Machine-learning estimates, not calculations

monoclinic HfO2 (P21/c, #14), Se_O–Lu_Hf pair by ML-hybrid DFT (HSE06) → association energy (Lu_Hf[−] + Se_O[2+] -> (Lu_Hf–Se_O)[+], energy cost of separating the pair) 0.78 eV